Surrogate-model predictions

Calculations on IrAs₃(110) with a c-BN(110) overlayer with estimated r2SCAN+rVV10 yield an interface separation energy of 0.85 J/m^2.

With estimated r2SCAN+rVV10, we obtain for Pnma Ir3Si4(100) on P-6m2 NbN(10-11) an interface separation energy of 3.71 J/m^2.